# Machine-learning estimates for real and hypothetical materials (not first-principles results)

MgVNi2Te2Se3 in I-42d, #122 / ML-r2SCAN / intraband plasma frequency 1.14 eV
bismuth iridate in Imma, #74 / ML-r2SCAN / intraband plasma frequency 1.79 eV
Ca2MnIr3Sn4 in Pca2_1, #29 / ML-r2SCAN / intraband plasma frequency 2.85 eV
SrPt2Zn in R-3m, #166 / ML-r2SCAN / intraband plasma frequency 4.36 eV
Dy4Ta3Cr2B12 in P2_1/m, #11 / ML-r2SCAN, from the Fermi surface / average plasma frequency ωp 1.85 eV
LaSc4Te6 in Cmcm, #63 / ML-r2SCAN+rVV10 / intraband plasma frequency 2.28 eV
PdPt4Se8 in R-3m, #166 / ML-r2SCAN / intraband plasma frequency 2.33 eV
Sm2ErAl6C6 in R-3m, #166 / ML-r2SCAN / intraband plasma frequency 3.51 eV
VIrGe2 in R-3, #148 / ML-r2SCAN / intraband plasma frequency 1.79 eV
Ta2Al in I4/mmm / ML-r2SCAN / Drude plasma frequency calculated with r2SCAN 4.91 eV
SmSc2N2O in I4mm, #107 / ML-r2SCAN / intraband plasma frequency 4.52 eV
LaVAu6 in P4/mmm, #123 / ML-r2SCAN / intraband plasma frequency 3.20 eV
Cr6CoSb2 in P-62m / ML-r2SCAN / intraband plasma frequency 2.07 eV
Y3SnPt3RhAu4 in R-3m, #166 / ML-r2SCAN / intraband plasma frequency 3.74 eV
Mn3Cu2PdRh2 in Cmmm / ML-r2SCAN / intraband plasma frequency 3.51 eV
CaHfRe2 in P4/mmm, #123 / ML-r2SCAN / intraband plasma frequency 4.85 eV